Surrogate-model predictions

1. tetragonal InGaP$_2$(100) [zincblende (110)] deposited on chalcopyrite magnesium germanium arsenide (001): ML-predicted r2SCAN+rVV10 ideal work of separation 1.29 J/m^2
2. orthorhombic yttrium orthoferrite (100) deposited on rhombohedral BiAlO$_3$(11$\bar{2}$0): ML-predicted r2SCAN+rVV10 ideal work of separation 3.09 J/m^2
3. L12 CuAu$_3$(111) deposited on rocksaline MgMoN$_2$(0001): ML-predicted r2SCAN+rVV10 (remark: this method failed a lab check: work of separation) ideal work of separation 2.33 J/m^2
4. chalcopyrite copper indium telluride (103) deposited on 2H-AgAlO$_2$(10$\bar{1}$0): ML-predicted r2SCAN+rVV10 ideal work of separation 0.5 J/m^2
5. I41/amd MoB(001) on P63/mmc PtSn(10-10): ML-predicted r2SCAN+rVV10 ideal work of separation 1.95 J/m^2
6. I4/mcm Mo5Si3(100) on Fm-3m RbBr(100): ML-predicted r2SCAN+rVV10 (remark: this method failed a lab check: work of separation) ideal work of separation 0.62 J/m^2
7. Fe(110) on YTaO4(−111) (M′-fergusonite structure): ML-predicted r2SCAN+rVV10 (remark: this method failed a lab check: a work of adhesion's change between two substrates) ideal work of separation 1.41 J/m^2
8. orthorhombic lead chloride (100) deposited on zircon-type zirconium silicate (110): ML-predicted r2SCAN+rVV10 ideal work of separation 0.59 J/m^2